Estimates for ideal, clean interfaces

Crystal	Functional	Remark	Interface separation energy [J m-2]
film of trigonal PtSe2(0001) on tetragonal InGaP2(100) [zincblende (110)]	surrogate r2SCAN+rVV10	this method failed a lab check: work of separation	0.33